Machine-learning estimates, not calculations

estimated r2SCAN+rVV10 predicts that hexagonal Zr5Ge3(10-10) grown on cubic TiW(110) [bcc (110)] has a work of separation per unit area of 4.4 J/m2.
estimated r2SCAN+rVV10 predicts that monoclinic Ta2Se3(10-1) grown on cubic V3Si(100) has a work of separation per unit area of 1.8 J/m2.
estimated r2SCAN+rVV10 gives hexagonal Ti3SiC2(10-12) grown on cubic LaMg(100) a work of separation per unit area of 2.5 J/m2.
estimated r2SCAN+rVV10 predicts that I4/mmm Pa(101) on Imm2 Cu2GeTe3(010) has a work of separation per unit area of 2.5 J/m2.